Estimated by a model fitted to DFT

P63/mcm Zr5Si3(0001) on P63/mmc V2GaC(0001) | surrogate r²SCAN+rVV10 | work of separation W_sep: 4.46 J m-2
film of Fd-3m YPt2(100) on Pnma HfSi(110) | surrogate r²SCAN+rVV10 | work of separation W_sep: 3.24 J m-2
P4/mmm TiAl(001) on Fm-3m BaF2(111) | surrogate r²SCAN+rVV10 (remark: this method failed a lab check: work of separation) | work of separation W_sep: 0.74 J m-2
film of Fm-3m HoS(100) on Fd-3m HfW2(100) | surrogate r²SCAN+rVV10 | work of separation W_sep: 2.74 J m-2